Al8Fe4Pt is characterized by an ML-estimated enthalpy of formation of -0.24 eV/atom.